Estimated by a model fitted to DFT

Crystal; Method; Remark; Work of separation [J/m²]
R-3m Y2C(10-14) on Fd-3m YPt2(110); estimated r2SCAN+rVV10; -; 3.21
hexagonal Zr5Si3(10-10) covered by L12 NbIr3(100); estimated r2SCAN+rVV10; -; 5.87
trigonal HfS2(0001) covered by SnSe(100) (Pnma); estimated r2SCAN+rVV10; -; 0.34
film of CuAu(101) on Mo-terminated MoB2(0001) (rhombohedral MoB2 type); estimated r2SCAN+rVV10; this method has passed no lab check, and failed one on pairs that react; 3.72
Pm-3m Cu3Au(100) on Pnma TiB(101); estimated r2SCAN+rVV10; -; 3.9
Pnnm Pd2B(010) on Pn-3m SiC2N4(100); estimated r2SCAN+rVV10; this method failed a lab check: work of separation; 1.04
V(110) on RuSi(110) (caesium chloride structure); estimated r2SCAN+rVV10; this method has passed no lab check, and failed one on pairs that react; 4.65
R-3m RbYS2(0001) on P-3m1 CaMg2Bi2(0001); estimated r2SCAN+rVV10; -; 0.2
chalcopyrite CuAlTe2(001) covered by fcc Au(110); estimated r2SCAN+rVV10; this method failed a lab check: work of separation; 1.48
fcc Cu(110) covered by rhombohedral PtTe(0001); estimated r2SCAN+rVV10; -; 1.59
cubic LaCd(100) covered by L12 NbRh3(100); estimated r2SCAN+rVV10; -; 4.11
rhombohedral LiRhO2(0001) covered by hexagonal Dy(10-11); estimated r2SCAN+rVV10; this method failed a lab check: work of separation; 2.57
double perovskite Ca3WO6(010) covered by hexagonal Mg(0001); estimated r2SCAN+rVV10; this method failed a lab check: work of separation; 1.27
sillenite Bi12GeO20(100) covered by tetragonal Ca4As2O(001); estimated r2SCAN+rVV10; -; 1.09
Fddd TiSi2(010) on Fm-3m PbF2(110); estimated r2SCAN+rVV10; this method failed a lab check: work of separation; 0.92
cubic TiIr3(110) covered by rhombohedral Ni3C(10-14); estimated r2SCAN+rVV10; -; 4.95